Estimates, from a fitted model

# ML-estimated melting point T_m [K]; ML-estimated Debye temperature [kelvin]; ML-estimated highest phonon frequency [THz]; ML-estimated total thermal conductivity [W/(m K)]
Cs₁.₇₂Rb₀.₂₈: 303, 42.1, 4.3, 18.1
Rb9La2Nd3NCl21: 950, 181, 11, 0.53
ordered Li₂Si₁.₅Ge₁.₅: 1013, 459, 13, 4.58
Ga₀.₁Ge₀.₉: 751, 323, 8.6, 13.9
NdNa₃Cl₆: 846, 229, 7.7, 0.99
Yb₄As₇Ni₈: 1534, 271, 8.6, 15.8
Cs2ZrSnBr10: 688, 114, 7.6, 0.306
Tb₂₆La₉C₈: 1524, 201, 9.9, 3.62
CdH2: 452, 243, 42, 3.70
Ga₄Te₃: 876, 215, 7.0, 1.84
Cs₀.₇₅Rb₀.₂₅SeCN: 483, 122, 62, 0.90
W₅P₃: 2213, 365, 14, 13.6
BaK₂MgP₂O₈: 1463, 455, 32, 2.14
YCs₃Br₆: 1066, 121, 5.6, 0.52
Br₂O₆Sr (space group Pa3̄): 793, 256, 25, 1.68
RuSi₂: 1839, 600, 15, 16.8
Mn₂Ca: 1289, 328, 7.5, 4.92
LiBr₀.₁₅Cl₀.₈₅: 840, 370, 7.1, 1.88
RuIn: 1819, 320, 5.8, 45.7
OsBr4: 503, 121, 8.6, 1.41
As₃Pd (space group Im3̄): 975, 284, 7.6, 10.8
cesium pertechnetate (CsTcO₄): 816, 170, 28, 1.55
Tl₂SnGe₂Se₆: 767, 150, 8.5, 0.460
Rb3La(AsO4)2: 1469, 292, 26, 1.40
MoSnMn₂Sr₃O₁₀: 1724, 428, 23, 1.91
Na₄SeO₅: 1117, 430, 22, 2.32
Cu₂Na₃GeAs₃S₉: 766, 245, 13, 0.90
Yb₃GeNCl₁₀: 861, 191, 17, 1.01
TeBr2: 495, 125, 6.6, 0.97
LiZr2As3O12: 1589, 449, 30, 3.77
cesium hexabromoselenate (Cs₂SeBr₆) (space group Fm3̄m): 903, 125, 6.6, 0.500
Zr₅Tb (space group P6/mmm): 1799, 263, 5.4, 13.8